Estimates from a network trained on simulations (not calculations).

1. rhombohedral YbCsO<sub>2</sub> (R-3m), at 300 K: ML-r2SCAN meta-GGA lattice thermal conductivity κ<sub>l</sub> in the c direction 4 W m-1 K-1
2. orthorhombic Rh<sub>4</sub>Hf<sub>3</sub>B (Ibam): ML-r2SCAN meta-GGA Drude plasma energy (maximum over directions) 4.5 eV